These calculated values have been blurred a little, so none is exact

HfZrO4 (space group Pc), Si replacing a Hf atom, an ordered alloy by approximate HSE06 (remark: some electrons of Si_Hf(-2) may be the host's own) → (-1/-2) level measured from the valence band maximum 4.96 eV
monoclinic HfO2, nearest-neighbor pair of a vacancy on the hafnium site and silicon substituting for hafnium by approximate HSE06 (remark: the host may rearrange around Si_Hf–v_Hf(0); Si_Hf–v_Hf can rearrange into a lower defect) → 0/-3 level, VBM-referenced 1.27 eV
alpha-quartz SiO2, interstitial H next to interstitial O by approximate HSE06 → transition level above valence band (0/-1) 2.86 eV
silicon, Au on the Si site next to substitutional C on the Si sublattice by approximate HSE06 (remark: at or just beyond a band edge in HSE06) → location of ε(-1/-2) above the valence band edge 1.33 eV